ML estimates.

When C9H13BrO4 in P2_1, no. 4 is calculated with ML-r2SCAN+rVV10, the hole mass is 10.1 m_e.
We ran ML-r2SCAN+rVV10 on CsRb3Ag2P2 in P3m1 and found that its hole mass is 2.63 m_e.
When Rb3MgPaGa2S12 in I-42m, no. 121 is calculated with ML-r2SCAN+rVV10, the hole mass is 3.3 m_e.
We ran ML-r2SCAN+rVV10 on K2Cd3Te4 in C2/c and found that its hole mass is 0.72 m_e.
We ran ML-r2SCAN on MnNi14FeO16 in P1 and found that its hole mass is 14.3 m_e.
We ran ML-r2SCAN on Sr2AtO6H in P1 and found that its hole mass is 6.1 m_e.
When Mn3(AsO4)4 in P2_1/c, no. 14 is calculated with ML-r2SCAN+U, the hole mass is 10.9 m_e.
We ran ML-r2SCAN+rVV10 on GaTeSe2 in Pm and found that its hole mass is 0.73 m_e.
When Sr2VN3 in P2_1, no. 4 is calculated with ML-r2SCAN, the hole mass is 3.21 m_e.
We ran ML-HSE06 with spin-orbit coupling where it matters, averaged at 300 K, over all directions on NaLa5Te8 in I-4, no. 82 and found that its mean hole mass in HSE06 is 0.65 mₑ.
We ran ML-r2SCAN+rVV10 on CsNaPtSb2 in Cmcm, no. 63 and found that its hole mass is 0.61 m_e.
When B22H10Cl4N2 in P-1, no. 2 is calculated with ML-r2SCAN+rVV10, the hole mass is 5.1 m_e.
We ran ML-r2SCAN on Ra2SrUO6 in P21/m and found that its hole mass is 2.78 m_e.
When Cs2MgCdBr6 in Fm-3m, no. 225 is calculated with ML-r2SCAN+rVV10, the hole mass is 1.35 m_e.
We ran ML-r2SCAN+rVV10 on BaSrCuBi in F-43m, no. 216 and found that its hole mass is 0.226 m_e.
We ran ML-r2SCAN+rVV10 on Cs2SnBr6 (cesium hexabromostannate) in Fm-3m, no. 225 and found that its hole mass is 1.78 m_e.
When γ-tantalum oxynitride is calculated with ML-r2SCAN, the hole mass is 2.19 m_e.
When ScP5 in P6_3/m, no. 176 is calculated with ML-r2SCAN, the hole mass is 0.84 m_e.
When CsAg2IBr2 in P21/m is calculated with ML-r2SCAN+rVV10, the hole mass is 1.92 m_e.
We ran ML-r2SCAN on CsFe(MgN)3 in Fm-3m and found that its hole mass is 3.4 m_e.
We ran ML-r2SCAN+U on Sc2ZnMnO6 in C2/m, no. 12 and found that its hole mass is 2.32 m_e.
When InSb2P3S12 in I-4, no. 82 is calculated with ML-r2SCAN+rVV10, the hole mass is 2.33 m_e.
We ran ML-r2SCAN+rVV10 on K9SmP2S3 in Cc, no. 9 and found that its hole mass is 8.3 m_e.
When TlAuCo2F8 in C2/m, no. 12 is calculated with ML-r2SCAN, the hole mass is 5.9 m_e.